Neural-network predictions for materials that may not exist:

With ML-r²SCAN+rVV10 with HSE06 band edges, we obtain for a Fe (110) coating on LaPO4 (010) a Schottky barrier to the conduction band of 3.2 eV.
With ML-r²SCAN+rVV10 with HSE06 band edges, we obtain for a Ru (0001) coating on LaGaO3 (120) a Schottky barrier to the conduction band of 2.5 eV.
Calculations on a TiAl (101) coating on LaInO3 (100) with ML-r²SCAN+rVV10 with HSE06 band edges yield a Schottky barrier to the conduction band of 0.7 eV.
With ML-r²SCAN+rVV10 with HSE06 band edges, we obtain for Ag(111) on Li-ended LiAlO2(101) (γ-LiAlO2 structure) a Schottky barrier to the conduction band of 3.1 eV.
Calculations on a W (110) coating on WO3 (−101) with ML-r²SCAN+rVV10 with HSE06 band edges yield a Schottky barrier to the conduction band of -0.1 eV.
With ML-r²SCAN+rVV10 with HSE06 band edges, we obtain for a Cr (110) coating on TiO2-terminated BaTiO3 (001) a Schottky barrier to the conduction band of -0.2 eV.
With ML-r²SCAN+rVV10 with HSE06 band edges, we obtain for a Pb (111) coating on corundum-type In2O3 (0001) a Schottky barrier to the conduction band of -0.3 eV.
With ML-r²SCAN+rVV10 with HSE06 band edges, we obtain for a Fe (110) coating on LaAlO3 (11−20) a Schottky barrier to the conduction band of 1.4 eV.
With ML-r²SCAN+rVV10 with HSE06 band edges, we obtain for a Re (0001) coating on YAlO3 (100) a Schottky barrier to the conduction band of 3.2 eV.
With ML-r²SCAN+rVV10 with HSE06 band edges, we obtain for a Ca (001) coating on CaZrO3 (001) a Schottky barrier to the conduction band of 0.7 eV.
With ML-r²SCAN+rVV10 with HSE06 band edges, we obtain for a Cu (001) coating on Ca-terminated CaTiO3 (010) a Schottky barrier to the conduction band of 1.0 eV.
Calculations on a TiN (001) coating on CaSnO3 (001) with ML-r²SCAN+rVV10 with HSE06 band edges yield a Schottky barrier to the conduction band of 0.2 eV.
With ML-r²SCAN+rVV10 with HSE06 band edges, we obtain for Sb(0001) on Zr-ended CaZrO3(010) (orthorhombic perovskite structure) a Schottky barrier to the conduction band of 3.0 eV.
With ML-r²SCAN+rVV10 with HSE06 band edges, we obtain for a Rh (001) coating on Y2SiO5 (−111) a Schottky barrier to the conduction band of 3.4 eV.
Calculations on Cu(111) on ZrO2(210) (polar orthorhombic hafnia structure) with ML-r²SCAN+rVV10 with HSE06 band edges yield a Schottky barrier to the conduction band of 2.1 eV.
Calculations on Cr(110) on Al2SiO5(101) (andalusite structure) with ML-r²SCAN+rVV10 with HSE06 band edges yield a Schottky barrier to the conduction band of 2.6 eV.
Calculations on a Pd (111) coating on Ti-terminated CaTiO3 (010) with ML-r²SCAN+rVV10 with HSE06 band edges yield a Schottky barrier to the conduction band of 1.0 eV.
With ML-r²SCAN+rVV10 with HSE06 band edges, we obtain for a Mo (110) coating on LaInO3 (100) a Schottky barrier to the conduction band of 0.8 eV.
Calculations on a Fe (110) coating on YVO4 (110) with ML-r²SCAN+rVV10 with HSE06 band edges yield a Schottky barrier to the conduction band of 0.4 eV.
Calculations on NiAl(110) on BeAl2O4(100) (olivine structure) with ML-r²SCAN+rVV10 with HSE06 band edges yield a Schottky barrier to the conduction band of 4.8 eV.
Calculations on a Pd (001) coating on 4H-type SiC (10−10) with ML-r²SCAN+rVV10 with HSE06 band edges yield a Schottky barrier to the conduction band of 2.0 eV.
Calculations on CuAu(101) on BaF2(110) (fluorite structure) with ML-r²SCAN+rVV10 with HSE06 band edges yield a Schottky barrier to the conduction band of 4.2 eV.
With ML-r²SCAN+rVV10 with HSE06 band edges, we obtain for a CuPd (110) coating on Mg-terminated KMgF3 (001) a Schottky barrier to the conduction band of 4.9 eV.
Calculations on a TiAl (101) coating on ZrO2-terminated BaZrO3 (001) with ML-r²SCAN+rVV10 with HSE06 band edges yield a Schottky barrier to the conduction band of 0.9 eV.